Predictions of a model fitted to DFT for real and hypothetical materials (not simulated directly):

ML-r2SCAN run on CuRhNb (space group I4mm, tetragonal), (100) surface finished: surface energy γ = 2.39 J/m^2
ML-r2SCAN run on Ga₄IrCoY₂ (space group Amm2, orthorhombic) finished: estimated bandgap = 0.00 eV
ML-r2SCAN+rVV10 run on Sc2Se2S (space group Fddd) finished: ΔH_f = -2.03 eV atom⁻¹
ML-r2SCAN run on Cr₂Si (space group I4/mcm, tetragonal) finished: ΔH_f = -0.08 eV atom⁻¹
ML-r2SCAN run on SnMgCr₂O₆ (space group R3, rhombohedral) finished: clamped-ion dielectric permittivity ε(∞) = 4.68
ML-r2SCAN with HSE06 band edges run on La/c-BN (001) (remark: this method failed a lab check) finished: Schottky barrier to the conduction band = 3.59 eV
ML-r2SCAN+rVV10 with HSE06 band edges run on cubic RbMnF₃ (100) covered by trigonal Te (101̄0) finished: band offset VBM(Te) − VBM(RbMnF₃) = 1.56 eV
ML-HSE06 run on Pt₂Cu₃Ca₇Rb₂ (space group P4̄, tetragonal) finished: estimated bandgap = 0.00 eV
ML-r2SCAN+rVV10 run on cubic Ag₂O (110)/hexagonal MoTe₂ (0001) interface (remark: this method failed a lab check) finished: ideal work of separation = 0.66 J/m^2
ML-r2SCAN+rVV10 with HSE06 band edges run on Ni(001) on NaCl(110) (rock salt structure) finished: Schottky barrier to the conduction band = 2.27 eV
ML-r2SCAN+rVV10 with HSE06 band edges run on Fm-3m NaBr(110) on F-43m BeS(110) finished: band offset VBM(NaBr) − VBM(BeS) = -0.82 eV
ML-r2SCAN+rVV10 with HSE06 band edges run on trigonal Ta₂C (0001)/tetragonal SnO₂ (110) interface (remark: this method failed a lab check) finished: Schottky barrier to the conduction band = -0.46 eV
ML-r2SCAN run on Sc₄Pt₃PdO₁₄ (space group C2/m, monoclinic) finished: average electron effective mass = 1.90 m_e
ML-r2SCAN run on InB3N4 (space group Cm), neutral N vacancy, N-rich finished: formation energy = 2.23 eV
ML-r2SCAN run on amorphous (Al₂O₃)₀.₆₂(La₂O₃)₀.₃₈ (remark: a learned potential made the glass) finished: estimated band gap including tail states = 4.10 eV
ML-HSE06 run on AlCr₅C₂ (space group Pmmm, orthorhombic) finished: estimated bandgap = 0.00 eV